ML-r2SCAN with HSE06's shift gives amorphous Zn0.39Zr0.28Ta0.17Ti0.16O1.695 (remark: a learned potential made the glass; this method failed a lab check) an estimated E_Tauc of 4.4 eV. ML-r2SCAN with HSE06's shift gives amorphous Si40Al31Hf29 oxynitride with 20% N (remark: a learned potential made the glass; this method failed a lab check) an estimated E_Tauc of 4.7 eV. ML-r2SCAN with HSE06's shift predicts that amorphous Al0.7Si0.22Y0.08OxNy (N/(N+O) = 0.3) (remark: a learned potential made the glass; this method failed a lab check) has an estimated E_Tauc of 4.9 eV. ML-r2SCAN with HSE06's shift predicts that amorphous B7Ge37Si56 (remark: a learned potential made the glass; this method failed a lab check) has an estimated E_Tauc of 1.1 eV. ML-r2SCAN with HSE06's shift predicts that amorphous As24Ge21Se55 (remark: a learned potential made the glass; this method failed a lab check) has an estimated E_Tauc of 1.5 eV. ML-r2SCAN with HSE06's shift predicts that amorphous Si44Hf44Ti12 oxide (remark: a learned potential made the glass; this method failed a lab check) has an estimated E_Tauc of 4.5 eV. ML-r2SCAN with HSE06's shift predicts that amorphous Si0.73B0.27OxNy (N/(N+O) = 0.06) (remark: a learned potential made the glass; this method failed a lab check) has an estimated E_Tauc of 7.0 eV. ML-r2SCAN with HSE06's shift gives amorphous Zr0.6Si0.4OxNy (N/(N+O) = 0.43) (remark: a learned potential made the glass; this method failed a lab check) an estimated E_Tauc of 3.5 eV. ML-r2SCAN with HSE06's shift predicts that amorphous Al0.63Zr0.37OxNy (N/(N+O) = 0.5) (remark: a learned potential made the glass; this method failed a lab check) has an estimated E_Tauc of 3.6 eV. ML-r2SCAN with HSE06's shift gives amorphous Zr47Al38In15 oxynitride with 29% N (remark: a learned potential made the glass; this method failed a lab check) an estimated E_Tauc of 3.6 eV. ML-r2SCAN with HSE06's shift predicts that amorphous Ge5Se73Si22 (remark: a learned potential made the glass; this method failed a lab check) has an estimated E_Tauc of 2.0 eV. ML-r2SCAN with HSE06's shift predicts that amorphous Ti77P14Al9 oxide (remark: a learned potential made the glass; this method failed a lab check) has an estimated E_Tauc of 4.1 eV.